Approximate values: calculated results with some random noise added.

With approximate r2SCAN (VASP, relaxed), the shift of the electron barrier for the P-for-Si substitution at plane 4, site 1 (4-fold coordinated by Si) in a-Ti₀.₃₃Si₀.₆₇-on-Si contact sample 1 is about -0.81 eV.
The approximate r2SCAN (VASP, relaxed) number for the shift of the electron barrier of wide model 1 of the a-Ti₀.₅₀Si₀.₅₀/Si interface with As_Si in plane 5 (site 1, 4 Si in the first shell) is about -0.37 eV.
Approximate r2SCAN (Ansatz, unrelaxed) shift of the electron barrier for the boron dopant occupying silicon site 4 (surrounded by 3 Ti, 1 Ge and 2 Si) in the film of an a-Ti₀.₅₀(Si,Ge)0.50-on-Si₀.₅Ge₀.₅ contact (wide sample 9): about 0.14 eV.
The short answer is that the approximate r2SCAN (VASP, relaxed, spin orbit: False) shift of the electron barrier for the In-for-Si substitution at plane 2, site 1 (4-fold coordinated by Si) in a-Pt₀.₅₀Si₀.₅₀-on-Si contact sample 3 is about -0.1 eV.
Using approximate r2SCAN (Ansatz, on VASP's structure, k points: 4), we find that the shift of the electron barrier for the P impurity occupying Si site 4 in atomic plane 2 of an amorphous Ni₀.₅₀(Si,Ge)0.50 contact to Si₀.₅Ge₀.₅ (sample 4, neighbouring atoms: 1 Ni, 2 Ge and 2 Si) is 0.0 eV.
For In for Si in plane 3 (site 1, with 4 Si as neighbours) at a contact of amorphous Ti0.50Si0.50 on Si, sample 7, the shift of the electron barrier expected from approximate HSE06 (Ansatz, unrelaxed, spin orbit: False) is about 0.56 eV.
Checked the approximate r2SCAN (VASP, relaxed, k points: 4) shift of the electron barrier for the P-for-Si substitution at plane 4, site 2 (4-fold coordinated by Si) in a-Co₀.₅₀Si₀.₅₀-on-Si contact sample 1 and got -0.63 eV.
Approximate r2SCAN (Ansatz, on VASP's structure, spin orbit: False) predicts the shift of the electron barrier for the In-for-Si substitution at plane 4, site 1 (4-fold coordinated by Si) in a-Ti₀.₃₃Si₀.₆₇-on-Si contact sample 2 to be about 0.4 eV.
We consider antimony replacing silicon at site 2 (surrounded by 2 Ti and 2 Si) in atomic plane 1 of sample 10 of an amorphous Ti₀.₅₀Si₀.₅₀ contact on silicon, for which the approximate r2SCAN (VASP, relaxed) shift of the electron barrier is about 0.07 eV.
The predicted shift of the electron barrier for As substituting for Ge in an amorphous Ti₀.₅₀(Si,Ge)0.50 contact film on Si₀.₅Ge₀.₅ (sample 7, site 3, 1 Ti and 3 Si neighbors), using approximate r2SCAN (VASP, relaxed, k points: 4), is 0.1 eV.
If you need the shift of the electron barrier for Se substituting for Ge in plane 3 (site 5, 2 Ge and 2 Si neighbors) at the a-Ti₀.₅₀(Si,Ge)0.50/Si₀.₅Ge₀.₅ interface, wide sample 7, approximate HSE06 + SOC gives -0.47 eV.
Going by approximate r2SCAN (Ansatz, on VASP's structure, k points: 4), the shift of the electron barrier for the S-for-Si substitution at plane 2, site 1 (4-fold coordinated by Si) in a-Ti₀.₅₀Si₀.₅₀-on-Si contact sample 14 should be 0.05 eV.
